Machine-learning estimates, not calculations

{"compound": "Pt (111) coating on ZrSi (210)", "method": "surrogate r²SCAN+rVV10", "remark": "this method has passed no lab check, and failed one on pairs that react", "work of interfacial separation per unit area [J m-2]": 4.68}
{"compound": "TaP (103) grown on PrH2 (110)", "method": "surrogate r²SCAN+rVV10", "interface separation energy [J m-2]": 1.73}
{"compound": "Zr (0001) coating on SrF2 (110)", "method": "surrogate r²SCAN+rVV10", "remark": "this method failed a lab check: a work of adhesion's change between two substrates", "work of interfacial separation per unit area [J m-2]": 0.89}
{"compound": "CuMnAs (001) grown on TiSi2 (010) [Cmcm]", "method": "surrogate r²SCAN+rVV10", "interface separation energy [J m-2]": 3.28}